LiTa2N3 (C2/m, No. 12), neutral nitrogen vacancy defect, under nitrogen-rich conditions
functional: ML-r2SCAN meta-GGA
formation energy E_f: 3.00 eV

Gd2MoO6 (C2/c), neutral Gd vacancy, Gd-rich
functional: ML-r2SCAN meta-GGA
formation energy E_f: 11.91 eV

PbGePuO6 (P-31c)
functional: ML-r2SCAN meta-GGA
CBM effective mass: 14.2 m_e

LaScO3/LaSc0.25In0.75O3 on LaAl0.5Lu0.5O3(001)
functional: an ML model of a dielectric-dependent hybrid + SOC
remark: this method failed a lab check
ΔEv (LaScO3 relative to LaSc0.25In0.75O3): -0.13 eV